Machine-learning estimates for materials that may not exist (not calculations):

With ML-r2SCAN meta-GGA, we obtain for Pt3Mo on amorphous Al2O3 (remark: a learned potential made the glass; this method failed a lab check) an effective work function of 5.03 eV.
Calculations on a Rh<sub>3</sub>Tc gate electrode on a-Al<sub>2</sub>O<sub>3</sub> with ML-r2SCAN meta-GGA (remark: a learned potential made the glass; this method failed a lab check) yield an effective work function of 4.69 eV.
Calculations on a crystalline SiC gate electrode on a-HfO<sub>2</sub>, with 4.5 interfacial O atoms per nm² with ML-r2SCAN meta-GGA (remark: a learned potential made the glass; this method failed a lab check) yield an effective work function of 4.01 eV.
With ML-r2SCAN meta-GGA, we obtain for an Au<sub>3</sub>Re gate electrode on a-HfO<sub>2</sub> (remark: a learned potential made the glass; this method failed a lab check) an effective work function of 4.65 eV.
Calculations on a ZrN gate electrode on a-HfSiO<sub>4</sub> with ML-r2SCAN meta-GGA (remark: a learned potential made the glass; this method failed a lab check) yield an effective work function of 3.75 eV.
With ML-r2SCAN meta-GGA, we obtain for an AlLu gate electrode on a-ZrO<sub>2</sub>, with 4.5 interfacial O atoms per nm² (remark: a learned potential made the glass; this method failed a lab check) an effective work function of 3.50 eV.
Calculations on In3Hf on amorphous HfO2 with 2 O/nm² between them with ML-r2SCAN meta-GGA (remark: a learned potential made the glass; this method failed a lab check) yield an effective work function of 4.01 eV.
With ML-r2SCAN meta-GGA, we obtain for crystalline Rh3AlN4 on amorphous Al2O3 with 2 O/nm² between them (remark: a learned potential made the glass; this method failed a lab check) an effective work function of 4.59 eV.
Calculations on a crystalline RhW gate electrode on a-ZrO<sub>2</sub> with ML-r2SCAN meta-GGA (remark: a learned potential made the glass; this method failed a lab check) yield an effective work function of 4.23 eV.
With ML-r2SCAN meta-GGA, we obtain for a crystalline Fe<sub>3</sub>Ru gate electrode on a-ZrO<sub>2</sub>, with 2 interfacial O atoms per nm² (remark: a learned potential made the glass; this method failed a lab check) an effective work function of 4.51 eV.
With ML-r2SCAN meta-GGA, we obtain for a largely disordered La<sub>3</sub>Ir gate electrode on a-ZrO<sub>2</sub> (remark: a learned potential made the glass; this method failed a lab check) an effective work function of 3.53 eV.
Calculations on a crystalline Ti<sub>3</sub>WN<sub>4</sub> gate electrode on a-HfO<sub>2</sub> with ML-r2SCAN meta-GGA (remark: a learned potential made the glass; this method failed a lab check) yield an effective work function of 3.70 eV.